Estimated by a model fitted to DFT

Task: estimate the surrogate HSE06 result for the first-neighbour pair formed by the Ti-on-W substitution and the C_Se substitutional defect in 2H-WSe2 (remark: shallow levels aren't counted).
Answer: transition level above valence band (0/-1) 0.23 eV

Q: What does ML-predicted HSE06 give for B at a Sc site next to the Sc vacancy in cubic Sc2O3 (remark: shallow levels aren't counted)?
A: The transition level above valence band (+1/0) is 1.08 eV.

Task: estimate the ML-estimated HSE06 result for the nearest-neighbour pair of one Si atom in place of a host O atom and one Fe atom in an interstitial position in m-HfO2 (remark: shallow levels aren't counted).
Answer: E(+2/+1) − E_VBM 2.76 eV

Q: What does ML-estimated HSE06 give for the nearest-neighbour configuration of an extra Co atom between lattice sites and one Ni atom in an interstitial position in diamond cubic Si in Fd-3m (remark: shallow levels aren't counted)?
A: The transition level above valence band (+1/0) is 1.02 eV.

Task: estimate the surrogate HSE06 result for the C_i-K_i pair in Si2N2O in Cmc21 (remark: shallow levels aren't counted).
Answer: transition level for +3/+2 relative to the VBM 0.18 eV

Q: What does estimated HSE06 give for the nearest-neighbour pair of the Ti_Ge substitutional defect and Sn occupying one Ge site in quartz-type GeO2 (remark: shallow levels aren't counted)?
A: The position of the +1/0 level above the VBM is 0.44 eV.

Task: estimate the ML-HSE06 result for Cl on the O sublattice paired with La at a site normally held by Hf at nearest-neighbour distance in hafnon, HfSiO4 (remark: shallow levels aren't counted).
Answer: position of the +2/+1 level above the VBM 0.11 eV

Q: What does ML-predicted HSE06 give for Sr on Hf's site next to interstitial Cu in Hf0.5Zr0.5O2 in hafnia's polar orthorhombic form, with Hf and Zr in alternate (001) planes (remark: shallow levels aren't counted)?
A: The transition level above valence band (+2/+1) is 0.75 eV.

Q: What does estimated HSE06 give for the Si_Al-Cr_i pair in wurtzite AlN (remark: shallow levels aren't counted)?
A: The 0/-1 thermodynamic level (from VBM) is 5.2 eV.

Task: estimate the ML-HSE06 hybrid DFT result for a defect pair of an oxygen-for-nitrogen substitution and vanadium at an interstitial site in wurtzite GaN in P63mc, No. 186 (remark: shallow levels aren't counted).
Answer: (1+/2+) double donor level above the valence band 2.22 eV

Task: estimate the surrogate HSE06 result for lutetium on the beryllium site beside lithium at a beryllium site in wurtzite BeO in P63mc (remark: shallow levels aren't counted).
Answer: energy of the +1/0 transition above the valence band top 0.82 eV

Task: estimate the ML-predicted HSE06 result for the nearest-neighbour configuration of substitutional Cd on the In site and substitutional C on the O site in bixbyite In2O3 (remark: shallow levels aren't counted).
Answer: +5/+3 level relative to the VBM 1.87 eV

Q: What does estimated HSE06 give for substitutional Mo on the Ga site and a single P atom replacing Ga on neighbouring sites in β-Ga2O3 (remark: shallow levels aren't counted)?
A: The position of the +5/+4 level above the VBM is 0.82 eV.

Q: What does surrogate HSE06 give for Be on the Si sublattice as a nearest neighbour of a single Li interstitial in beta-Si3N4 in P63/m (remark: shallow levels aren't counted)?
A: The transition level above valence band (0/-1) is 0.63 eV.

Task: estimate the ML-estimated HSE06 result for a complex of carbon substituting for oxygen and a potassium atom at an interstitial site in hexagonal La2O3 (remark: shallow levels aren't counted).
Answer: location of ε(+3/+1) above the valence band edge 2.84 eV

Q: What does ML-predicted HSE06 give for the Au_Ge-F_i pair in germanium (remark: shallow levels aren't counted)?
A: The location of ε(+1/0) above the valence band edge is 0.02 eV.

Task: estimate the surrogate HSE06 result for the Al_Si-Ca_Si pair in alpha-quartz SiO2 (remark: shallow levels aren't counted).
Answer: thermodynamic -1/-2 level above the valence band 3.52 eV

Task: estimate the ML-HSE06 result for the Na_Al-P_O complex in alpha-Al2O3 in R-3c (remark: shallow levels aren't counted).
Answer: +5/+4 charge-state transition energy above the VBM 0.77 eV

Q: What does ML-estimated HSE06 give for a complex of a F interstitial and an extra, interstitial K atom in zinc-blende SiGe in F-43m (an ordered alloy) (remark: shallow levels aren't counted)?
A: The transition level above valence band (+2/0) is 0.07 eV.

Task: estimate the ML-estimated HSE06 result for Si replacing a B atom beside La substituting for B in bulk hexagonal BN (remark: shallow levels aren't counted).
Answer: ε(+1/0) referenced to the valence band edge 3.32 eV

Q: What does ML-HSE06 give for the K_Al-Zn_La complex in rhombohedral perovskite LaAlO3 (remark: shallow levels aren't counted)?
A: The transition level above valence band (0/-1) is 0.77 eV.

Task: estimate the surrogate HSE06 result for interstitial H as a nearest neighbour of one Sn atom in place of a host C atom in 4H-SiC (remark: shallow levels aren't counted).
Answer: thermodynamic +1/-1 level above the valence band 2.01 eV

Q: What does estimated HSE06 give for Ca on W's site next to Ti on W's site in bulk 2H-WS2 (remark: shallow levels aren't counted)?
A: The ε(-1/-2) − E_V is 0.79 eV.

Task: estimate the ML-HSE06 result for the 1NN complex of the N_O substitutional defect with Ca on the Zn sublattice in crystalline InGaZnO4, with Ga and Zn ordered in rows (remark: shallow levels aren't counted).
Answer: ε(+5/+4) above the valence band maximum 0.24 eV